# Properties predicted by machine learning (not simulated directly)

ML-r2SCAN with HSE06 band edges gives a $\mathrm{Li_{Mg}}$ center in calcium titanate-type MgAl$_2$O$_4$ (remark: further charges may be stable) a (0/-) charge transition level above the VBM of 1.52 eV.

ML-r2SCAN gives Li2MgB4 (space group R-3m) a shear modulus of 42.5 GPa.

ML-r2SCAN+rVV10 predicts that Ge$_3$Te$_4$ (space group C2/m, #12) has an intraband plasma frequency of 3.86 eV.

ML-HSE06+SOC predicts that CdS0.875Te0.125/In0.0625Ga0.9375P0.625Sb0.375 on InP(001) (remark: this method failed a lab check) has a valence-band offset (CdS$_{0.875}$Te$_{0.125}$ minus In$_{0.0625}$Ga$_{0.9375}$P$_{0.625}$Sb$_{0.375}$) of -1.19 eV.

ML-r2SCAN gives Al as a dilute alloying solute in Pd (space group Fm$\bar{3}$m, #225) a ΔH$_{sol}$ (elemental solute reference) of -2.68 eV.

ML-HSE06+SOC predicts that GaP/In0.1875Ga0.8125As on GaAs(110) (remark: this method failed a lab check) has a conduction-band offset (In$_{0.1875}$Ga$_{0.8125}$As minus GaP) of -0.26 eV.

ML-r2SCAN predicts that lithium strontium lead oxide (Li$_6$SrPb$_2$O$_6$) (space group R$\bar{3}$, #148) has an estimated band gap of 3.12 eV.

ML-r2SCAN+rVV10 gives the (100) facet of lanthanum tin scandium sulfide (La$_3$Sn$_2$ScS$_6$) (space group C2/m, #12) a vacuum work function of 3.40 eV.

ML-r2SCAN gives the (001) facet of lithium radium tantalum oxide (LiRa$_3$Ta$_2$O$_9$) (space group Cmcm, #63) a vacuum work function of 4.85 eV.

ML-r2SCAN+rVV10 predicts that silver zinc indium selenide (AgZnInSe$_3$) (space group C222$_1$, #20) has a shear modulus of 17.0 GPa.

ML-r2SCAN predicts that CaTa2O4 (space group Pmm2) has a formation energy from the elements of -2.90 eV/atom.

ML-HSEsol predicts that SeAlAsNi (space group I212121) has a high-frequency dielectric constant ε$_∞$ of 9.5.